# Output of a DFT surrogate

Q: What does ML-r²SCAN+rVV10 with HSE06 band edges give for an orthorhombic HfSi(210) contact to cubic SrSe(100) (remark: this method failed a lab check)?
A: The electron barrier is 0.99 eV.

Task: estimate the ML-r²SCAN+rVV10 with HSE06 band edges result for an orthorhombic ZrSi₂(010) contact to tetragonal K₂PdCl₄(111) (remark: this method failed a lab check).
Answer: electron barrier 0.49 eV

Task: estimate the ML-r²SCAN+rVV10 with HSE06 band edges result for a hexagonal Ti(0001) contact to tetragonal ZnF₂(110) (remark: this method failed a lab check).
Answer: electron barrier 0.88 eV

Task: estimate the ML-r²SCAN+rVV10 with HSE06 band edges result for a hexagonal Ru(0001) contact to tetragonal CaMoO₄(001) (remark: this method failed a lab check).
Answer: electron barrier 0.70 eV

Task: estimate the ML-r²SCAN+rVV10 with HSE06 band edges result for a cubic Al(110) contact to orthorhombic Ag₃PSe₄(010) (remark: this method failed a lab check).
Answer: electron barrier 0.56 eV

Task: estimate the ML-r²SCAN+rVV10 with HSE06 band edges result for a cubic NdSe(100) contact to monoclinic Ga₄GeO₈(201̄) (remark: this method failed a lab check; 4f levels left out).
Answer: electron barrier 0.00 eV

Task: estimate the ML-r²SCAN+rVV10 with HSE06 band edges result for a hexagonal Dy(0001) contact to rhombohedral Al₂O₃(011̄2) (remark: this method failed a lab check; 4f levels left out).
Answer: electron barrier 2.99 eV

Q: What does ML-r²SCAN+rVV10 with HSE06 band edges give for a cubic ScAl₃(100) contact to orthorhombic LaOS(201) (remark: this method failed a lab check)?
A: The electron barrier is 1.11 eV.

Task: estimate the ML-r²SCAN+rVV10 with HSE06 band edges result for a tetragonal Co₂B(101) contact to trigonal PtS₂(0001) (remark: this method failed a lab check).
Answer: electron barrier 0.59 eV

Task: estimate the ML-r²SCAN+rVV10 with HSE06 band edges result for a cubic Pt(100) contact to rhombohedral NiCl₂(0001) (remark: this method failed a lab check).
Answer: electron barrier 1.46 eV

Task: estimate the ML-r²SCAN+rVV10 with HSE06 band edges result for a tetragonal Pd₄Se(100) contact to hexagonal Si₃N₄(101̄0) (remark: this method failed a lab check).
Answer: electron barrier 4.16 eV

Task: estimate the ML-r²SCAN+rVV10 with HSE06 band edges result for a monoclinic ZrTe₃(001) contact to cubic Li₃Sb(110), coincidence cell 2 (remark: this method failed a lab check).
Answer: electron barrier 0.95 eV